Rough figures, taken from calculations and perturbed at random

Task: estimate the approximate HSE06 hybrid DFT result for an In–Sc defect pair ($\mathrm{In_{Hf}}$–$\mathrm{Sc_{Hf}}$) in baddeleyite-type hafnium oxide.
Answer: binding energy E$_b$ (($\mathrm{In_{Hf}}$–$\mathrm{Sc_{Hf}}$)$^{-1}$ formed from $\mathrm{In_{Hf}}^{0}$ + $\mathrm{Sc_{Hf}}^{-1}$, positive if bound) 0.18 eV